Surrogate-model predictions

We ran ML-r2SCAN+rVV10 on AgGaTe2(103) covered by Zr(0001) (remark: this method failed a lab check: work of separation) and found that its work of separation is 2.34 J m⁻².